Estimates only: a machine-learned model predicted what each named method would give, and no value below is a calculation or measurement. Some random noise has been added.

Applied to Ba (110)/Ni2Si (100) with 9.7 titanium atoms per square nanometre between film and substrate (remark: not checked against measurements), ML-r2SCAN gives the interfacial work of separation as 1.2 J m-2.
The table lists the ML-HSE06 binding energy for neutral pair from neutral constituents (positive = bound) for Ge on In's site next to Mg on In's site in bixbyite In2O3 (Ia-3) as 2.79 eV.
The ML-HSE06 E_bind (positive = bound) for neutral defects for Au on Ge's site next to interstitial Cu in alpha-quartz GeO2 (P3121) is 4.0 eV.
Q: What is the ML-r2SCAN interfacial segregation energy (energy at the preferred interface site, taking the semiconductor interior as zero) for YGe on Si (111) with the O_i defect at the interface (remark: an idealized interface)? A: about -2.6 eV.
In the case of Pd (001) deposited over phosphorus at a coverage of 0.35 ML on MoO2 (100) (remark: this method has passed no lab check, and failed one on pairs that react), the interfacial work of separation from ML-r²SCAN+rVV10 is 1.0 J m-2.
The relaxed work of adhesion that ML-r²SCAN+rVV10 assigns to an interface holding 4.1 nitrogen atoms per square nanometre between Ir (111) and RuO2 (101) (remark: this method has passed no lab check, and failed one on pairs that react) is about 1.8 J m-2.
